Predictions of a model fitted to DFT for real and hypothetical materials:

ML-r2SCAN+rVV10 with HSE06 band edges run on tetragonal ZrO2 (001)/KNdTe2 (10-14) (remark: 4f levels left out) finished: valence band offset Ev(ZrO2) − Ev(KNdTe2) = -3.91 eV
ML-r2SCAN+rVV10 with HSE06 band edges run on AlGaAs2 (100) [zincblende (110)]/ZnSe (110) finished: valence band offset Ev(AlGaAs2) − Ev(ZnSe) = 0.86 eV
ML-r2SCAN+rVV10 with HSE06 band edges run on CuScO2 (10-10)/rhombohedral BaTiO3 (11-20) finished: valence band offset Ev(CuScO2) − Ev(BaTiO3) = 2.15 eV
ML-r2SCAN+rVV10 with HSE06 band edges run on NaBiO3 (0001)/CaMg2Sb2 (0001) finished: valence band offset Ev(NaBiO3) − Ev(CaMg2Sb2) = -3.45 eV
ML-r2SCAN+rVV10 with HSE06 band edges run on NdPO4 (010)/Y2SiO5 (20-1) (remark: 4f levels left out) finished: valence band offset Ev(NdPO4) − Ev(Y2SiO5) = -0.56 eV
ML-r2SCAN+rVV10 with HSE06 band edges run on AuI (001)/ScAlN2 (010) [wurtzite (10-10)], fit 3 finished: valence band offset Ev(AuI) − Ev(ScAlN2) = 0.09 eV
ML-r2SCAN+rVV10 with HSE06 band edges run on Ag3PO4 (110)/Si (110), fit 3 finished: valence band offset Ev(Ag3PO4) − Ev(Si) = -1.07 eV
ML-r2SCAN+rVV10 with HSE06 band edges run on Sr2ZnN2 (001)/ZnO (11-20) finished: valence band offset Ev(Sr2ZnN2) − Ev(ZnO) = 1.49 eV
ML-r2SCAN+rVV10 with HSE06 band edges run on InSe (0001) (P-6m2)/GaTaO4 (001) (Pbcn), fit 2 finished: valence band offset Ev(InSe) − Ev(GaTaO4) = 3.12 eV
ML-r2SCAN+rVV10 with HSE06 band edges run on RbLuSe2 (10-14)/ZnTe (110) finished: valence band offset Ev(RbLuSe2) − Ev(ZnTe) = -0.35 eV
ML-r2SCAN+rVV10 with HSE06 band edges run on WSe2 (0001)/LaCuOSe (102) finished: valence band offset Ev(WSe2) − Ev(LaCuOSe) = -0.46 eV
ML-r2SCAN+rVV10 with HSE06 band edges run on ZnSe2 (110)/Mg3NF3 (100) finished: valence band offset Ev(ZnSe2) − Ev(Mg3NF3) = 1.70 eV
ML-r2SCAN+rVV10 with HSE06 band edges run on cubic SrZrO3 (100)/ZnO (0001)B, fit 2 finished: valence band offset Ev(SrZrO3) − Ev(ZnO) = 0.21 eV
ML-r2SCAN+rVV10 with HSE06 band edges run on NaBr (110)/ZnCl2 (110) finished: valence band offset Ev(NaBr) − Ev(ZnCl2) = 0.81 eV
ML-r2SCAN+rVV10 with HSE06 band edges run on KLuS2 (0001)/Be2C (111) finished: valence band offset Ev(KLuS2) − Ev(Be2C) = 1.26 eV
ML-r2SCAN+rVV10 with HSE06 band edges run on Cmcm Ta3N5(001) on Cmc21 BaZnF4(110) finished: valence band offset Ev(Ta3N5) − Ev(BaZnF4) = 3.35 eV